cubic MnS8Sr6 in Fm-3m (for T = 300 K) was studied in ML-DFT-r2SCAN, where its phonon thermal diffusivity D_ph equals 2.72 mm²/s.

monoclinic Mg2N3Pa in C2/c was studied in ML-DFT-r2SCAN, where its total integrated IR intensity equals 8479 km/mol.